Estimates from a network trained on simulations:

We ran ML-r²SCAN+rVV10 with HSE06 band edges on NaF(100) on top of SrTiO3(100) and found that its barrier height for holes going from the film to the substrate is -2.66 eV.

We ran ML-r²SCAN+rVV10 with HSE06 band edges on rhombohedral BaTiO3(11-20) on top of GaS(0001) and found that its barrier height for holes going from the film to the substrate is -1.05 eV.

We ran ML-r²SCAN+rVV10 with HSE06 band edges on CeO2(110) on top of InGaZnO4(11-20) and found that its barrier height for holes going from the film to the substrate is -0.46 eV.

When P63mc CdS(0001)A on Fm-3m ZnF2(111) is calculated with ML-r²SCAN+rVV10 with HSE06 band edges, the barrier height for holes going from the film to the substrate is 3.24 eV.

We ran ML-r²SCAN+rVV10 with HSE06 band edges on P63/mmc LiO(11-20) on P42/nmc HfO2(100), fit 3 and found that its barrier height for holes going from the film to the substrate is 0.24 eV.

When PtF4(100) on top of La2Zr2O7(110) is calculated with ML-r²SCAN+rVV10 with HSE06 band edges, the barrier height for holes going from the film to the substrate is -0.97 eV.

We ran ML-r²SCAN+rVV10 with HSE06 band edges on CdSnAs2(100) on top of SiC2N4(110) and found that its barrier height for holes going from the film to the substrate is 2.06 eV.

When R3m MoS2(0001) on P42/mnm NiF2(101) is calculated with ML-r²SCAN+rVV10 with HSE06 band edges, the barrier height for holes going from the film to the substrate is 2.76 eV.

When RbDyS2(11-20) on top of Xe(111) is calculated with ML-r²SCAN+rVV10 with HSE06 band edges (remark: 4f levels left out), the barrier height for holes going from the film to the substrate is 3.04 eV.

We ran ML-r²SCAN+rVV10 with HSE06 band edges on Pnma GeSe(100) on R-3m KLaO2(10-14) and found that its barrier height for holes going from the film to the substrate is 1.70 eV.

When LaAsTe(001) on top of CdP2(010) is calculated with ML-r²SCAN+rVV10 with HSE06 band edges, the barrier height for holes going from the film to the substrate is 0.47 eV.

When RbDyO2(0001) on top of Ba3As14(010) is calculated with ML-r²SCAN+rVV10 with HSE06 band edges (remark: 4f levels left out), the barrier height for holes going from the film to the substrate is 0.59 eV.